Output of a DFT surrogate (not calculations):

[ML-r2SCAN] HoMnCu4P3 in Pnma: formation energy = -0.6 eV per atom
[ML-r2SCAN] MnTc2S6 in P-31m: formation energy = -0.7 eV per atom
[ML-r2SCAN] CsAuTlIn₃ in Cmcm: formation energy = -0.2 eV per atom
[ML-r2SCAN] Al₁₀Ag₅As₃P₂S₁₀ in Pc: formation energy = -0.8 eV per atom